Estimates, from a fitted model

# ML-estimated stiffness coefficient C44 [gigapascals]; ML-estimated thermal conductivity [W/(m K)]; ML-estimated Young's modulus [GPa]
Pr3Sr4P7O26: 40.0 1.6 105
intermetallic Pd0.76Ru0.24: 114 60 224
Rb2Ge3F14: 9.8 1.9 26.2
intermetallic Nb3.46Co9.54: 127 40 258
La2OF4: 41.5 3.2 118
intermetallic Pb0.98In0.02: 13.7 22 26.7
intermetallic Fe0.06Ni0.94: 130 100 221
intermetallic Ti0.26V0.74: 38.6 16 96
TiSbRh: 68 14 155
LiCdF3 (lithium cadmium fluoride): 25.6 2.6 75
EuI3: 7.2 1.0 22.1
LiYH4: 41.2 4.5 104
intermetallic YbRh3: 87 33 182
Ti2Gd2S7 (titanium gadolinium sulfide): 41.2 0.9 95
intermetallic V2Cd: 69 20 150
intermetallic V0.93Cr0.07: 33.4 26 114
intermetallic Ni0.6Pt0.4: 115 90 221
CrPdN (chromium palladium nitride): 74 7.8 202
Mo5SiC2 (space group I4/mcm, no. 140): 133 18 344
AgCdF3 (silver cadmium fluoride): 15.3 1.7 54
intermetallic TaMnV: 78 19 214
Tm6SiSnO13: 69 2.0 184
Al3Dy3Si2Ni: 86 13 157
Ti0.48Nb0.52: 22.7 16 70